Approximate values from a learned model for real and hypothetical materials (not simulated directly):

formula	functional	remark	result
GaSb$_{0.125}$As$_{0.875}$/Al$_{0.3125}$Ga$_{0.6875}$As$_{0.8125}$P$_{0.1875}$ heterostructure on a (110) AlP$_{0.6875}$Sb$_{0.3125}$ substrate	ML-HSE06+SOC	this method failed a lab check	electron barrier from GaAs$_{0.875}$Sb$_{0.125}$ into Al$_{0.3125}$Ga$_{0.6875}$As$_{0.8125}$P$_{0.1875}$ 0.30 eV
InP$_{0.375}$As$_{0.625}$/GaSb$_{0.125}$As$_{0.875}$ heterostructure on a (001) InAs substrate	ML-HSE06+SOC	this method failed a lab check	electron barrier from InAs$_{0.625}$P$_{0.375}$ into GaAs$_{0.875}$Sb$_{0.125}$ 0.02 eV
Al0.125Ga0.875N/In0.25Al0.5625Ga0.1875N on GaN(0001)	ML-HSE06+SOC	this method failed a lab check	electron barrier from Al$_{0.125}$Ga$_{0.875}$N into In$_{0.25}$Al$_{0.5625}$Ga$_{0.1875}$N -0.23 eV
gallium arsenide/Ga$_{0.5625}$Al$_{0.4375}$As heterostructure on a (001) Si substrate	ML-HSE06+SOC	this method failed a lab check	electron barrier from GaAs into Al$_{0.4375}$Ga$_{0.5625}$As 0.10 eV